A machine-learned model estimated all of the following values to approximate the stated functional; they are not calculations or measurements. Some random noise has been added.

With exchange and correlation described by surrogate HSE, the pair binding energy for neutral pair from neutral constituents (positive means attraction) for a defect pair of an yttrium-for-gallium substitution and the platinum interstitial in CuAu-I ordered As$_{2}$GaIn (P$\bar{4}$m2, ordered alloy phase) is 0.8 eV.
The surrogate HSE prediction for the binding energy (positive if they attract) (between neutral defects) of Na on La's site next to interstitial Al in hexagonal La2O3 (P-3m1) is 6.6 eV.
Within the surrogate HSE approximation, the binding energy (positive if they attract) (between neutral defects) for the O_P-Hf_i complex in InP (indium phosphide) takes the value 1.1 eV.
In the case of interstitial Ti next to interstitial W in Cu2O (Pn-3m), the binding energy (positive if they attract) (between neutral defects) from surrogate HSE is about 1.4 eV.
We consider Na on Zn's site next to interstitial Fe in zinc-blende ZnSe (F-43m), for which the surrogate HSE complex binding energy for neutral pair from neutral constituents (positive means attraction) is 3.0 eV.
If you need the binding energy (positive if they attract) (between neutral defects) for the carbon-germanium pair (C_S–Ge_Zn) in zinc-blende ZnS, surrogate HSE gives 5.4 eV.
The surrogate HSE prediction for the binding energy (positive if they attract) (between neutral defects) of an As–Nb defect pair (As_O–Nbᵢ) in monoclinic ZrO₂ is 3.67 eV.
Turning to the (La_In + Pt_i) complex in ZB InP, the surrogate HSE Eb (> 0 is attractive) for neutral pair from neutral constituents amounts to 0.94 eV.
For the E_bind (energy released on pairing) for neutral pair from neutral constituents of a Sb_O-Nb_i pair in cubic Y2O3, surrogate HSE yields about 3.7 eV.
Our surrogate HSE estimate of the association energy (neutral pair from neutral constituents, > 0 is attractive) for a defect pair of B-site Mg and a Ta interstitial defect in cubic boron arsenide is about 2.3 eV.
Surrogate HSE | the complex formed by a Cu-on-Si substitution and a Si vacancy in hafnon (HfSiO4) | pair binding energy (neutral pair from neutral constituents, positive means attraction) | 1.6 eV
Question: For a Zr–Hf defect pair (Zr_i–Hf_Ti) in tetragonal strontium titanate (No. 140), what is the pairing energy (energy released on pairing) for neutral pair from neutral constituents in surrogate HSE? Answer: 0.43 eV.
Our surrogate HSE estimate of the binding energy of the complex (positive if bound) for neutral defects for a Ba–Na defect pair (Ba_Al–Naᵢ) in B3 AlAs is 2.3 eV.
With surrogate HSE, the pair binding energy (energy cost of separating the pair) for neutral defects for the Mo-Cr pair (Mo_Si–Crᵢ) in 3C-silicon carbide is 3.2 eV.
Evaluating the pairing energy (positive if bound) for neutral pair from neutral constituents for the Ta–Ti complex (Taᵢ–Tiᵢ) in rutile tin(IV) oxide with surrogate HSE gives -0.6 eV.
